The following values are all machine-learning estimates of the named functional's results, rather than calculations or measurements. Some random noise has been added.

Method: ML-predicted HSE06; property: association energy (energy released on pairing, with all species neutral); structure: Ni substituting for Si adjacent to an interstitial Ta atom in Si (Fd-3m); value: 2.28 eV.
Method: ML-predicted r2SCAN; property: segregation energy (minimum dopant energy over interface sites minus its energy within the semiconductor); structure: the Te-on-Si substitution at the interface of SiGe(110) with an overlayer of HfIr3 (remark: an idealized interface); value: -2.1 eV.
For a system consisting of the vacancy-centred N2Sb2V cluster in Ge, the ML-predicted HSE06 total association energy (energy released when the vacancy and all dopants come together, all species neutral) is about 6.60 eV.
The ML-predicted r2SCAN prediction for the best-site segregation energy of F at an interstitial site in the interfacial region of amorphous Sc0.8Y0.2O1.5/Si(001) (remark: an idealized interface; a learned potential made the glass) is -3.7 eV.
The ML-predicted r2SCAN interfacial work of separation (both surfaces relaxed, impurity retained by the one that binds it more strongly) for the interface between Ir(111) and ZrO2(001) (baddeleyite structure) containing H impurities at 1.1e15 cm⁻² (remark: not checked against measurements) is 0.3 J/m².
What does ML-predicted r2SCAN give for the interfacial dopant segregation energy of the S_Si substitutional defect at the boundary between Si(001) and a film of amorphous AlO1.29N0.14 (remark: an idealized interface; a learned potential made the glass)? -0.7 eV.
The ML-predicted r2SCAN data give the segregation energy (energy change on moving the dopant from inside the semiconductor to its most stable interface site) for a single Na interstitial at the amorphous SiO1.22N0.52/Si(001) interface (remark: an idealized interface; a learned potential made the glass) as -3.5 eV.
With exchange and correlation described by ML-predicted HSE06, the defect-defect binding energy for rutile GeO2 containing an interstitial Ni atom and substitutional H on the O site as nearest neighbours (remark: all defects neutral) is 3.2 eV.
In the case of the Cr(110)/VSi-ended V3Si(001) (A15 structure) stack with a sheet density of 1.2e15 Si atoms per cm² between the layers (remark: this method has passed no lab check, and failed one on pairs that react), the relaxed work of separation from ML-predicted r2SCAN+rVV10 is 3.0 J/m2.
The relaxed separation energy per unit area that ML-predicted r2SCAN assigns to β-YF3-type YF3(010) covered first with C at 10.8 atoms per nm² and then with Nb(110) (remark: not checked against measurements) is about 0.5 J/m².
If you need the best-site segregation energy for substitutional Ga at the plane of contact between YPd3 (relaxed from COD 1522384) and Si(001) (remark: an idealized interface), ML-predicted r2SCAN gives -0.8 eV.
In the ML-predicted HSE06 description of the Al interstitial bound to a single Mg2V defect in Si (Fd-3m), the trap binding energy (last interstitial only, all species neutral, positive if trapped) is 3.3 eV.
For interstitial Ti in the interfacial region of MoSi2/Ge(110) (remark: an idealized interface), the segregation energy at the ML-predicted r2SCAN level of theory is -2.13 eV.
For reference, the ML-predicted HSE06 neutral-interstitial binding energy for one Al atom in an interstitial position attached to a vacancy decorated with two Sb on adjacent substitutional sites in germanium is 4.3 eV.
The short answer is that the ML-predicted HSE06 interstitial detachment energy (cost of moving the added interstitial far from the cluster, all species neutral) for a single Cu interstitial held at the As2V cluster in silicon is about 3.7 eV.
Method: ML-predicted r2SCAN; property: interface segregation energy; structure: an extra H atom between lattice sites at an interface site in the TaCr2/Si(111) stack (remark: an idealized interface); value: -1.31 eV.
With ML-predicted HSE06, the pairing energy (isolated neutral defects minus neutral pair, positive if bound) for the 1NN complex of the H interstitial with the Cd monovacancy in zinc-blende CdTe is 2.0 eV.
Based on ML-predicted HSE06, the neutral complex binding energy for Sb at a site normally held by Si immediately neighbouring a single C atom replacing Si in SiGe, ordered as zinc blende (the real alloy is random) is estimated at 0.61 eV.
